Estimated by a model fitted to DFT

compound & system & theory & migration barrier [eV] \\
\hline
3C-SiC & Ti hopping between interstitial positions, neutral charge state & surrogate r2SCAN & 2.18 \\